Estimates, from a fitted model

# ML-estimated highest zone-centre phonon frequency [cm⁻¹]; ML-estimated bulk modulus [gigapascals]; ML-estimated melting temperature [K]
TiBaGe 248 37.6 1600
Pt3Ta6Rb6N16 840 77 1600
FeAgMo2S8 482 42.0 1000
BSe 1045 41.0 1300
MgCa2O3 500 122 2500
BSCl0.98O0.02 1175 9.1 430
PtNa2Br4 246 15.1 700
KP3 605 14.5 770
Al0.12Ga0.38In0.5P0.25As0.75 391 69 1200
CrYLi2B6O13 1389 115 1500
AgBrF6 597 17.0 360
Eu2Hf2O7 (europium hafnate) 733 180 2500
K3Sb2Br9 213 13.7 790
Mn(NO3)2·2H2O 2988 27.7 500
Hf0.19Zr0.81SiO4 1018 230 2200
Ga3Fe2 302 127 1100
HgRb2Cl4 271 13.5 640
CuK4P2 445 20.6 930
ReWO4 782 253 1700
PtMnRbC2 1385 58 1400
Rb2TiF6 (rubidium hexafluorotitanate) 636 24.2 850
NdZnSi2 361 89 1500
Sr2Mg3F10 521 73 1400
KNSeO 1294 16.7 530